Surrogate-model predictions for known or invented materials (not simulated directly).

[ML-r2SCAN+rVV10] amorphous In43Hf25Zn18Si14 oxide (remark: a learned potential made the glass): Young's modulus = 107 GPa
[ML-r2SCAN+rVV10] a-Hf₂₃.₅La₁₁.₆Zr₄.₈O₃₂.₅N₂₇.₇ (remark: a learned potential made the glass): Young's modulus = 122 GPa
[ML-r2SCAN+rVV10] a-BC:H (17 at.% B, 52 at.% C and 31 at.% H, ρ = 2.179 g/cm³) (remark: a learned potential made the glass): Young's modulus = 246 GPa
[ML-r2SCAN+rVV10] amorphous hafnium-carbon-nitrogen (27 at.% Hf, 56 at.% C and 17 at.% N, ρ = 2.505 g/cm³) (remark: a learned potential made the glass): Young's modulus = 234 GPa
[ML-r2SCAN+rVV10] a-Al₂₂.₄B₁₇.₆O₆₀ (remark: a learned potential made the glass): Young's modulus = 99 GPa
[ML-r2SCAN] molybdenum-tungsten-titanium-boron metallic glass (47 at.% Mo, 22 at.% W, 9 at.% Ti and 22 at.% B) (remark: a learned potential made the glass; the modulus is about 15% above a fully relaxed glass's): Young's modulus = 215 GPa
[ML-r2SCAN+rVV10] amorphous B24La26Se43Te7 (remark: a learned potential made the glass): Young's modulus = 38.3 GPa
[ML-r2SCAN+rVV10] amorphous germanium-antimony-selenium (8 at.% Ge, 42 at.% Sb and 50 at.% Se) (remark: a learned potential made the glass): Young's modulus = 21.3 GPa
[ML-r2SCAN+rVV10] amorphous tungsten-silicon-carbon (22 at.% W, 4 at.% Si and 74 at.% C, ρ = 1.590 g/cm³) (remark: a learned potential made the glass): Young's modulus = 126 GPa
[ML-r2SCAN+rVV10] amorphous Ge59Bi41 oxide (remark: a learned potential made the glass): Young's modulus = 51.8 GPa
[ML-r2SCAN] amorphous tantalum-boron-nitrogen (11 at.% Ta, 16 at.% B and 73 at.% N) (remark: a learned potential made the glass; the modulus is about 15% above a fully relaxed glass's): Young's modulus = 92 GPa
[ML-r2SCAN] iron-hafnium-zirconium metallic glass (70 at.% Fe, 25 at.% Hf and 5 at.% Zr) (remark: a learned potential made the glass; the modulus is about 15% above a fully relaxed glass's): Young's modulus = 119 GPa
[ML-r2SCAN] iron-aluminum-zirconium-tantalum metallic glass (47 at.% Fe, 27 at.% Al, 18 at.% Zr and 8 at.% Ta) (remark: a learned potential made the glass; the modulus is about 15% above a fully relaxed glass's): Young's modulus = 119 GPa
[ML-r2SCAN+rVV10] amorphous La69Mg17Hf10Zr4 oxide (remark: a learned potential made the glass): Young's modulus = 89 GPa
[ML-r2SCAN+rVV10] a-Ta₁₆.₈Si₁₁.₆Zr₂.₁O₆₉.₅ (remark: a learned potential made the glass): Young's modulus = 78 GPa
[ML-r2SCAN+rVV10] a-Ti₂₃.₈Bi₉.₈Ge₁.₄O₆₅ (remark: a learned potential made the glass): Young's modulus = 93 GPa